Learned estimates of DFT results for real and hypothetical materials (not simulated directly):

[ML-r²SCAN+rVV10] amorphous Hf45Te29B19La7 oxide (remark: a learned potential made the glass): formation energy = -2.73 eV/atom
[ML-r²SCAN+rVV10] amorphous 95.3ZrO2–4.7Ta2O5 (mol%) (remark: a learned potential made the glass): formation energy = -3.61 eV/atom
[ML-r²SCAN+rVV10] amorphous Mo89Lu11 oxynitride with 50% N (remark: a learned potential made the glass): formation energy = -1.58 eV/atom
[ML-r²SCAN+rVV10] amorphous B52Si30Ca18 oxide (remark: a learned potential made the glass): formation energy = -2.83 eV/atom
[ML-r²SCAN+rVV10] amorphous Hf73Ti14Si10Al3 oxide (remark: a learned potential made the glass): formation energy = -3.57 eV/atom
[ML-r²SCAN+rVV10] amorphous Al34Se31Te35 (remark: a learned potential made the glass): formation energy = -0.53 eV/atom
[ML-r²SCAN+rVV10] amorphous 33.3Ga2O3–66.7SiO2 (mol%) (remark: a learned potential made the glass): formation energy = -2.47 eV/atom
[ML-r²SCAN+rVV10] amorphous As50Sb12Se16Te22 (remark: a learned potential made the glass): formation energy = 0.06 eV/atom
[ML-r²SCAN+rVV10] amorphous 53.2GeO2–40.4ZnO–6.4In2O3 (mol%) (remark: a learned potential made the glass): formation energy = -1.70 eV/atom
[ML-r²SCAN+rVV10] amorphous 56.4ZnO–26.7GeO2–14.4WO3–2.6Ga2O3 (mol%) (remark: a learned potential made the glass): formation energy = -1.80 eV/atom
[ML-r²SCAN+rVV10] amorphous As4Se55Te41 (remark: a learned potential made the glass): formation energy = 0.10 eV/atom
[ML-r²SCAN+rVV10] amorphous 36.7TeO2–36.7PbO–11.1La2O3–15.6SiO2 (mol%) (remark: a learned potential made the glass): formation energy = -2.02 eV/atom
[ML-r²SCAN+rVV10] amorphous 46.5In2O3–24.8ZnO–20.2WO3–8.5Ga2O3 (mol%) (remark: a learned potential made the glass): formation energy = -1.87 eV/atom
[ML-r²SCAN+rVV10] amorphous 38.2B2O3–47.3SiO2–14.5Al2O3 (mol%) (remark: a learned potential made the glass): formation energy = -2.78 eV/atom
[ML-r²SCAN+rVV10] amorphous Si0.69Ti0.31O0.762N0.825 (remark: a learned potential made the glass): formation energy = -2.02 eV/atom
[ML-r2SCAN meta-GGA] Co79La21 glass (remark: a learned potential made the glass): formation energy = 0.06 eV/atom
[ML-r²SCAN+rVV10] amorphous 51Ta2O5–32La2O3–17Nb2O5 (mol%) (remark: a learned potential made the glass): formation energy = -3.28 eV/atom
[ML-r2SCAN meta-GGA] amorphous W40B39Co17Si4 (remark: a learned potential made the glass): formation energy = 0.00 eV/atom
[ML-r²SCAN+rVV10] amorphous Sn34La29Ge20In17 oxide (remark: a learned potential made the glass): formation energy = -2.32 eV/atom
[ML-r²SCAN+rVV10] amorphous 51WO3–49SiO2 (mol%) (remark: a learned potential made the glass): formation energy = -2.51 eV/atom
[ML-r²SCAN+rVV10] amorphous Sb41Te42S17 (remark: a learned potential made the glass): formation energy = -0.05 eV/atom
[ML-r²SCAN+rVV10] amorphous C75H20Si5 (2.106 g/cc) (remark: a learned potential made the glass): formation energy = 0.37 eV/atom
[ML-r2SCAN meta-GGA] Ca48Zr22Pd23Ti7 glass (remark: a learned potential made the glass): formation energy = -0.13 eV/atom
[ML-r2SCAN meta-GGA] amorphous Co51Cu17B21Al11 (remark: a learned potential made the glass): formation energy = -0.02 eV/atom
[ML-r²SCAN+rVV10] amorphous Sb28Si32Te40 (remark: a learned potential made the glass): formation energy = 0.08 eV/atom
[ML-r²SCAN+rVV10] amorphous 77.6TiO2–11.2PbO–9.2TeO2–2Nb2O5 (mol%) (remark: a learned potential made the glass): formation energy = -2.94 eV/atom
[ML-r²SCAN+rVV10] amorphous C58N29Si13 (2.709 g/cc) (remark: a learned potential made the glass): formation energy = -0.05 eV/atom
[ML-r²SCAN+rVV10] amorphous Ga48Fe39Zr13 oxide (remark: a learned potential made the glass): formation energy = -2.30 eV/atom
[ML-r²SCAN+rVV10] amorphous 54.4SiO2–26.6P2O5–19TiO2 (mol%) (remark: a learned potential made the glass): formation energy = -2.72 eV/atom
[ML-r²SCAN+rVV10] amorphous In51Zn43Mg6 oxide (remark: a learned potential made the glass): formation energy = -1.73 eV/atom
[ML-r²SCAN+rVV10] amorphous 45.6ZnO–43.3SnO2–11.1In2O3 (mol%) (remark: a learned potential made the glass): formation energy = -1.70 eV/atom
[ML-r²SCAN+rVV10] amorphous 25.3Ta2O5–37.7TiO2–32.5ZrO2–4.5Y2O3 (mol%) (remark: a learned potential made the glass): formation energy = -3.32 eV/atom